Surrogate-model predictions

LaBi (100) grown on rhombohedral CuAlO2 (11-20) | estimated r2SCAN+rVV10 (remark: this method failed a lab check: work of separation) | W_sep: 1.3 J/m2
AgMg (110)/PtSi (111) interface | estimated r2SCAN+rVV10 (remark: this method has passed no lab check, and failed one on pairs that react) | W_sep: 2.3 J/m2
CaP (10-10) grown on La3TaO7 (001) | estimated r2SCAN+rVV10 | W_sep: 1.4 J/m2
Dy (10-10) grown on LaMg3 (100) | estimated r2SCAN+rVV10 | W_sep: 1.9 J/m2
Fe (111) grown on HfTe5 (010) | estimated r2SCAN+rVV10 | W_sep: 1.4 J/m2
HfMo2 (110) grown on RbHoO2 (10-14) | estimated r2SCAN+rVV10 (remark: this method failed a lab check: work of separation) | W_sep: 1.7 J/m2
MgAu (110) grown on RbTbSe2 (10-11) | estimated r2SCAN+rVV10 (remark: this method failed a lab check: work of separation) | W_sep: 0.5 J/m2
DyH2 (110) grown on YPd3 (110) | estimated r2SCAN+rVV10 | W_sep: 2.6 J/m2